Estimates, from a fitted model

# ML-estimated modulus of elasticity [gigapascals]
GaLaV: 85
Nd4ScCo: 46.0
ScNbSrN: 112
La2.63Ho0.37NbO7: 165
Ca0.9Eu0.1S6: 26.5
Ti0.9In0.1: 130
BaHfSe3: 72
Al5Ni3.6Pd0.4Pt: 178